Output of a DFT surrogate for known or invented materials

compound; space group; method; hole eff. mass (ab plane) [m_e]
trigonal Na3BrCl2; P-3m1; ML-r²SCAN; 2.17
trigonal CsKGa2F8; P3; ML-r²SCAN; 33
Rb2ZrAs2S6; P-3; ML-r2SCAN+rVV10; 1.34
tetragonal Zn2RhPO6; I4/m; ML-r²SCAN; 3.2
rhombohedral Cs3(CO3)F; R-3c; ML-r²SCAN; 8.5
tetragonal KBa2Ga2F11; I4/mmm; ML-r²SCAN; 7.8
tetragonal PdGeCl6; I4/mmm; ML-r2SCAN+U; 5.7
rhombohedral Na3Ag3W2O6F6; R-3; ML-r²SCAN; 5.5
Ag2ReCl4F2; I4/mmm; ML-r2SCAN+rVV10; 1.99
tetragonal KBClF3; I-42m; ML-r²SCAN; 9.4
trigonal CaCrTeO6; P-31c; ML-r²SCAN; 6.8
Pt2Cl3Br3; P-62m; ML-r2SCAN+rVV10; 4.4
rhombohedral BeMgSeS; R3m; ML-r2SCAN+rVV10; 0.61
hexagonal SrCo6O11; P6_3/mmc; ML-r2SCAN+U; 7.0
hexagonal Mg2Ni3O8; P6_3mc; ML-r2SCAN+U; 6.0
tetragonal RbBaBr3; I4/mcm; ML-r2SCAN+rVV10; 3.4
rhombohedral BaGe3Br8; R-3m; ML-r2SCAN+rVV10; 1.81
rhombohedral holmium oxyfluoride; -; ML-r²SCAN; 2.35
trigonal Ba3CaTc2N6; P-3m1; ML-r²SCAN; 1.85
Sc3CrO6; R-3; ML-r²SCAN; 7.8
tetragonal Hf2FePdSb2; I-42d; ML-r²SCAN; 1.29
rhombohedral LaAlBr6; R3m; ML-r²SCAN; 3.7
tetragonal Zn2AgAmO6; I4/mmm; ML-r²SCAN; 3.4
hexagonal Ca4Mn4Co3O16; P6_3mc; ML-r2SCAN+U; 13.2